Machine-learning estimates, not calculations

With surrogate r²SCAN+rVV10, we obtain for Sc$_2$S$_3$(001) with a hexagonal Co(0001) overlayer (remark: this method failed a lab check: work of separation) an ideal work of separation of 1.47 J/m2. With surrogate r²SCAN+rVV10, we obtain for ZnSe(100) with a Ge(100) overlayer an ideal work of separation of 1.24 J/m2. With surrogate r²SCAN+rVV10, we obtain for Os(0001) on Ta-ended TaB2(0001) (aluminium diboride structure) (remark: this method has passed no lab check, and failed one on pairs that react) an ideal work of separation of 6.15 J/m2. With surrogate r²SCAN+rVV10, we obtain for CaAl$_4$O$_7$(100) with a PdCu$_3$(111) overlayer (remark: this method failed a lab check: work of separation) an ideal work of separation of 0.89 J/m2. Calculations on the CaTiO$_3$(001) (orthorhombic perovskite structure)–Hf(0001) interface with surrogate r²SCAN+rVV10 (remark: this method failed a lab check: a work of adhesion's change between two substrates) yield an ideal work of separation of 2.46 J/m2. Calculations on CaHBr(001) with a MnPt(101) overlayer with surrogate r²SCAN+rVV10 (remark: this method failed a lab check: work of separation) yield an ideal work of separation of 0.31 J/m2. With surrogate r²SCAN+rVV10, we obtain for Ca$_2$PI(10$\bar{1}$4) with an Ag$_3$Sn(001) overlayer (remark: this method failed a lab check: work of separation) an ideal work of separation of 0.73 J/m2. With surrogate r²SCAN+rVV10, we obtain for PbTe(100) with a Nb$_{21}$S$_8$(100) overlayer (remark: this method failed a lab check: work of separation) an ideal work of separation of 1.79 J/m2. Calculations on Pb$_2$ZrTiO$_6$(110) [perovskite (100)] with an Ag$_3$PO$_4$(100) overlayer with surrogate r²SCAN+rVV10 yield an ideal work of separation of 1.47 J/m2. With surrogate r²SCAN+rVV10, we obtain for Ho(10$\bar{1}$1) with a RuAl(111) overlayer an ideal work of separation of 4.33 J/m2. With surrogate r²SCAN+rVV10, we obtain for IrAs$_3$(110) with an InAs(110) overlayer an ideal work of separation of 1.45 J/m2. With surrogate r²SCAN+rVV10, we obtain for Pm-3m ScPt3(100) on I-42d AgAlS2(110) (remark: this method failed a lab check: work of separation) an ideal work of separation of 1.81 J/m2. With surrogate r²SCAN+rVV10, we obtain for the Si-terminated W$_5$Si$_3$(110) (W5Si3 structure)–La(111) interface (remark: this method has passed no lab check, and failed one on pairs that react) an ideal work of separation of 2.72 J/m2. With surrogate r²SCAN+rVV10, we obtain for Pm-3m BaZrO3(100) on Fm-3m BaO(100) an ideal work of separation of 1.43 J/m2. With surrogate r²SCAN+rVV10, we obtain for W$_2$B(101) with a TiAl$_3$(001) overlayer an ideal work of separation of 4.75 J/m2. Calculations on ferroelectric orthorhombic HfO$_2$(110) with a Cs$_2$P$_3$(100) overlayer with surrogate r²SCAN+rVV10 yield an ideal work of separation of 0.74 J/m2.